Task: estimate the ML-r2SCAN+rVV10 result for Au(100) on top of GdGaO3(100) (remark: this method failed a lab check).
Answer: work of separation (WoS) 0.97 J m-2

Q: What does ML-r2SCAN+rVV10 give for Nb3S4(11-20) on top of InSbS3(001) (remark: this method failed a lab check)?
A: The work of separation (WoS) is 0.58 J m-2.

Q: What does ML-r2SCAN+rVV10 give for Pmmn Cu3Sn(100) on Cmcm ZrSi2(001) (remark: this method failed a lab check)?
A: The work of separation (WoS) is 2.15 J m-2.

Task: estimate the ML-r2SCAN+rVV10 result for CuInSe2(110) on top of CdO(100) (remark: this method failed a lab check).
Answer: work of separation (WoS) 0.70 J m-2

Q: What does ML-r2SCAN+rVV10 give for NiSi2(110) on top of AlSb(111)B (remark: this method failed a lab check)?
A: The work of separation (WoS) is 1.23 J m-2.

Q: What does ML-r2SCAN+rVV10 give for P63/mmc MoS2(0001) on Im-3 IrSb3(110) (remark: this method failed a lab check)?
A: The work of separation (WoS) is 0.48 J m-2.

Task: estimate the ML-r2SCAN+rVV10 result for R-3m CdCN2(01-12) on P-1 Ca2V2O7(100), fit 2 (remark: this method failed a lab check).
Answer: work of separation (WoS) 0.65 J m-2

Q: What does ML-r2SCAN+rVV10 give for Zr5Ge3(10-10) on top of Ta3N5(110) (remark: this method failed a lab check)?
A: The work of separation (WoS) is 3.22 J m-2.